Machine-learning estimates, not calculations

formula; functional; remark; work of separation per unit area [J/m2]
rock-salt PaN (100) deposited on tetragonal ZnSiAs2 (100); ML-r²SCAN+rVV10; this method failed a lab check: work of separation; 1.23
orthorhombic IrGe (011) deposited on CsCl-type HoHg (100); ML-r²SCAN+rVV10; -; 3.56
Im-3m W(100) on I4/mcm Fe2B(001); ML-r²SCAN+rVV10; -; 5.57
fcc Ag (110) deposited on hexagonal YGa2 (11-20); ML-r²SCAN+rVV10; -; 2.02